Estimated by a model fitted to DFT

compound  system  method  migration barrier [eV]
zinc-blende BAs  Hf on interstitial sites [+1]  ML-predicted r2SCAN  2.15